| formula | space group | functional | result |
|---|---|---|---|
| monoclinic Ti₂PdS₄ | C2/m | ML-r2SCAN meta-GGA | average linear thermal expansivity at room temperature 15 ×10⁻⁶ K⁻¹ |
| Lu2Zn17 | R-3m | ML-r2SCAN, quasi-harmonic to first order | mean linear thermal expansion coefficient at room temperature from r2SCAN 18 ×10⁻⁶ K⁻¹ |
| orthorhombic RuErO₃ | Pnma | ML-r2SCAN, quasi-harmonic to first order | mean linear thermal expansion coefficient at room temperature from r2SCAN 6 ×10⁻⁶ K⁻¹ |
| cubic Ta₆Mg₄O₁₉ | I23 | ML-r2SCAN, quasi-harmonic to first order | mean linear thermal expansion coefficient at room temperature from r2SCAN 6 ×10⁻⁶ K⁻¹ |
| orthorhombic Bi₂CaO₄ | Pnma | ML-r2SCAN, quasi-harmonic to first order | mean linear thermal expansion coefficient at room temperature from r2SCAN 14 ×10⁻⁶ K⁻¹ |
| cubic WZr₇Ba₈O₂₄ | Pm3̄m | ML-r2SCAN, quasi-harmonic to first order | mean linear thermal expansion coefficient at room temperature from r2SCAN 8 ×10⁻⁶ K⁻¹ |
| tetragonal ordered Mg₀.₅Hg₀.₂₅Cd₀.₂₅S | I4̄2m | ML-r2SCAN+rVV10, quasi-harmonic to first order | mean linear thermal expansion coefficient at room temperature from r2SCAN 4 ×10⁻⁶ K⁻¹ |
| Hf4ZnC2Sc | R-3m | ML-r2SCAN, quasi-harmonic to first order | mean linear thermal expansion coefficient at room temperature from r2SCAN 7 ×10⁻⁶ K⁻¹ |